Compound  Symmetry  System  Theory  Surface energy [J/m²]
(010) Be$_{3}$As$_{2}$ surface  Cm  -  ML-r²SCAN  0.62
TiNb2AlC2  P63/mmc  (0001) surface  ML-GGA-PBEsol  2.45
(001) Ta$_{2}$Mo$_{2}$O$_{11}$ surface  Pmmn  -  ML-r²SCAN  0.38
Zr2Ge  P-62m  (20-21) surface  ML-r²SCAN  1.89
Ba2GeS4  Pnma  (100) surface  ML-r²SCAN+rVV10  0.52
La5O7  C2/m  (10-1) surface  ML-r²SCAN  0.73
(0001) Ta$_{2}$CH surface  R$\bar{3}$m  -  ML-r²SCAN  1.79
(111) Fe$_{2}$HfRh surface  Fm$\bar{3}$m  -  ML-r²SCAN  2.29
(100) Nd$_{3}$Y$_{7}$Ti$_{3}$O$_{24}$ surface  P$\bar{1}$  -  ML-r²SCAN+rVV10  1.19
Ag3GaAl6  P-3m1  (10-13) surface  ML-r²SCAN  0.79
(10$\bar{1}$3) TiV$_{2}$Co$_{8}$Al surface  P3m1  -  ML-r²SCAN  2.51
(01$\bar{1}$2) MnTe$_{6}$O$_{13}$ surface  R$\bar{3}$  -  ML-r²SCAN+U  0.41